Estimated by a model fitted to DFT

Compound	Method	Remark	Result
monoclinic As<sub>2</sub>Se<sub>3</sub> (010) deposited on cubic SnF<sub>3</sub> (110)	ML-predicted r²SCAN+rVV10	-	work of interfacial separation 0.22 J m⁻²
tetragonal SrGa<sub>4</sub> (101) deposited on α-W (100)	ML-predicted r²SCAN+rVV10	-	work of interfacial separation 3.82 J m⁻²
rock-salt InTe (111) deposited on hexagonal PdTe (10-10)	ML-predicted r²SCAN+rVV10	-	work of interfacial separation 0.88 J m⁻²
fcc Pd (110) deposited on orthorhombic TiGe<sub>2</sub> (111)	ML-predicted r²SCAN+rVV10	-	work of interfacial separation 4.03 J m⁻²
hexagonal YB<sub>2</sub> (11-20) deposited on rhombohedral MgTiO<sub>3</sub> (01-12)	ML-predicted r²SCAN+rVV10	this method failed a lab check: work of separation	work of interfacial separation 1.62 J m⁻²
Fm-3m PrH2(111) on R-3m Sb(0001)	ML-predicted r²SCAN+rVV10	-	work of interfacial separation 0.71 J m⁻²
Tl (0001) in contact with Si-terminated CoSi (111) (FeSi type)	ML-predicted r²SCAN+rVV10	this method has passed no lab check, and failed one on pairs that react	work of separation (WoS) 1.75 J m⁻²
orthorhombic ZrSi (001) deposited on cubic Si (111)	ML-predicted r²SCAN+rVV10	this method failed a lab check: work of separation	work of interfacial separation 2.49 J m⁻²
perovskite CaSnO<sub>3</sub> (100) deposited on monoclinic BiO<sub>2</sub> (100)	ML-predicted r²SCAN+rVV10	-	work of interfacial separation 0.8 J m⁻²
cubic ScPd<sub>3</sub> (110) deposited on cubic YPt<sub>3</sub> (100)	ML-predicted r²SCAN+rVV10	-	work of interfacial separation 4.22 J m⁻²
B2 HoRh (100) deposited on rhombohedral KNdTe<sub>2</sub> (0001)	ML-predicted r²SCAN+rVV10	this method failed a lab check: work of separation	work of interfacial separation 0.44 J m⁻²
orthorhombic CuTe (001) deposited on tetragonal Zr<sub>2</sub>Ni (110)	ML-predicted r²SCAN+rVV10	-	work of interfacial separation 2.14 J m⁻²
tetragonal Ba<sub>2</sub>SnO<sub>4</sub> (001) deposited on rock-salt NdN (100)	ML-predicted r²SCAN+rVV10	-	work of interfacial separation 0.69 J m⁻²
hexagonal Pd<sub>2</sub>Si (10-10) deposited on orthorhombic ZrSi (111)	ML-predicted r²SCAN+rVV10	-	work of interfacial separation 2.99 J m⁻²
Ta (110) in contact with TiB (210) (FeB type)	ML-predicted r²SCAN+rVV10	this method has passed no lab check, and failed one on pairs that react	work of separation (WoS) 4.68 J m⁻²
hexagonal BaAg<sub>5</sub> (11-21) deposited on 4H SiC (11-20)	ML-predicted r²SCAN+rVV10	this method failed a lab check: work of separation	work of interfacial separation 1.81 J m⁻²
face-centered cubic Ag (111) deposited on hexagonal Ta<sub>2</sub>GaC (0001)	ML-predicted r²SCAN+rVV10	-	work of interfacial separation 3.3 J m⁻²
In(101) on Zr-ended ZrB2(0001) (aluminium diboride structure)	ML-predicted r²SCAN+rVV10	this method has passed no lab check, and failed one on pairs that react	work of separation (WoS) 3.03 J m⁻²
L12 CuAu<sub>3</sub> (100) deposited on cubic GaAs (100)	ML-predicted r²SCAN+rVV10	this method failed a lab check: work of separation	work of interfacial separation 1.98 J m⁻²
La (111) in contact with HfO<sub>2</sub> (001) (baddeleyite structure)	ML-predicted r²SCAN+rVV10	this method failed a lab check: a work of adhesion's change between two substrates	work of separation (WoS) 1.99 J m⁻²
body-centered tetragonal In (110) deposited on hexagonal Ti (10-11)	ML-predicted r²SCAN+rVV10	-	work of interfacial separation 2.74 J m⁻²
Ru (0001) in contact with Cu<sub>2</sub>O (111) (cuprite type)	ML-predicted r²SCAN+rVV10	this method failed a lab check: a work of adhesion's change between two substrates	work of separation (WoS) 2.41 J m⁻²
B2 TbMg (111) deposited on cubic SrPd<sub>2</sub> (111)	ML-predicted r²SCAN+rVV10	-	work of interfacial separation 2.51 J m⁻²
hcp Lu (10-10) deposited on cubic PbSe (111)	ML-predicted r²SCAN+rVV10	this method failed a lab check: work of separation	work of interfacial separation 2.54 J m⁻²
cubic LuMg (111) deposited on cubic LaRh<sub>2</sub> (111)	ML-predicted r²SCAN+rVV10	-	work of interfacial separation 3.51 J m⁻²
Pt (001) in contact with Ca-terminated CaZrO<sub>3</sub> (010) (orthorhombic perovskite type)	ML-predicted r²SCAN+rVV10	this method failed a lab check: a work of adhesion's change between two substrates	work of separation (WoS) 1.62 J m⁻²
tetragonal MoSi<sub>2</sub> (001) deposited on tetragonal AlInP<sub>2</sub> (100) [zincblende (110)]	ML-predicted r²SCAN+rVV10	this method failed a lab check: work of separation	work of interfacial separation 1.7 J m⁻²
cubic RhSi (110) deposited on tetragonal NbPd<sub>3</sub> (001)	ML-predicted r²SCAN+rVV10	-	work of interfacial separation 3.99 J m⁻²
Fm-3m Th(111) on P63/mmc Ru(10-10)	ML-predicted r²SCAN+rVV10	-	work of interfacial separation 4.63 J m⁻²
α2-Ti<sub>3</sub>Al (0001) deposited on monoclinic Ta<sub>2</sub>O<sub>5</sub> (100)	ML-predicted r²SCAN+rVV10	this method failed a lab check: work of separation	work of interfacial separation 2.93 J m⁻²
L12 NbIr<sub>3</sub> (111) deposited on tetragonal MgF<sub>2</sub> (101)	ML-predicted r²SCAN+rVV10	this method failed a lab check: work of separation	work of interfacial separation 1.17 J m⁻²
P63/mmc C(0001) on Fd-3m YNi2(110)	ML-predicted r²SCAN+rVV10	-	work of interfacial separation 1.46 J m⁻²